{"formula": "trigonal Nb₂Rh₃As", "sg": "P-3m1, #164", "xc": "ML-r²SCAN", "resistivity at 300 K [μΩ cm]": 92}
{"formula": "orthorhombic Ta₂V₂W₂Zn", "sg": "Immm, #71", "xc": "ML-r²SCAN", "resistivity at 300 K [μΩ cm]": 32.6}